Read every value below as a machine-learned estimate of what the stated method would give, not as a calculation or measurement. Some random noise has been added.

In this work, the bulk-to-interface transfer energy (dopant energy at the best interface site minus that in the semiconductor) for the Fe_i defect sitting between the PtGa2 film and the Ge(111) surface (remark: an idealized interface) at the ML-predicted r2SCAN level is -2.9 eV.
Checked the ML-predicted HSE06 trap binding energy (last interstitial only, all species neutral, positive if trapped) for Ge containing a single S interstitial attached to a monovacancy with three C substituted in its first shell and got 3.3 eV.
ML-predicted HSE06 total binding energy (fully separated minus clustered, neutral charge states throughout) for the dopant-decorated vacancy Bi3V in Si (Fd-3m): 5.5 eV.
If you need the binding energy (energy released when two neutral defects form a neutral pair) for SiGe containing the Li interstitial and Al at a site normally held by Si as nearest neighbours, ML-predicted HSE06 gives 1.5 eV.
In ML-predicted r2SCAN, the interface segregation energy associated with an extra H atom between lattice sites at the interface of Ge(110) with an overlayer of ErSi (remark: an idealized interface) is -1.60 eV.
This section concerns one Nb atom in an interstitial position and the Nb_i defect on neighbouring sites in β-Si3N4, whose pair binding strength (energy by which the neutral pair lies below its separate neutral constituents) in ML-predicted HSE06 is 1.9 eV.
ML-predicted r2SCAN puts the relaxed work of separation for Pt(001) on X1 oxyorthosilicate-type La2SiO5(100) with O at 6.7 atoms per nm² trapped beneath the film (remark: not checked against measurements) at 0.8 J/m2.
For substitutional Pd on the W site directly beside an extra Mo atom on the monolayer in monolayer WSe2 (remark: all defects neutral), the ML-predicted HSE06 pair binding energy is about 4.77 eV.
Property: stepwise interstitial binding energy; system: Ta at an interstitial site bound to the dopant-decorated vacancy SnV in Si (Fd-3m) (remark: all defects neutral); ML-predicted HSE06 value: 2.9 eV.
In ML-predicted HSE06, the defect-defect binding energy associated with the first-neighbour pair formed by the Al_i defect and one Cl atom in an interstitial position in wurtzite GaN (remark: all defects neutral) is about 2.5 eV.
Note on a single Ta interstitial next to one Ge atom in place of a host Si atom in 4H-SiC: binding energy (cost of moving the two defects far apart, all species neutral) with ML-predicted HSE06 is 0.3 eV.
ML-predicted r2SCAN puts the work of adhesion (energy per area to part the interface into relaxed surfaces, leaving the impurity where the energy is lower) for a film of La(111) on Hf-ended HfB2(0001) (aluminium diboride structure) with C at a dose of 1.3e15 cm^-2 at the interface (remark: not checked against measurements) at 3.5 J/m2.
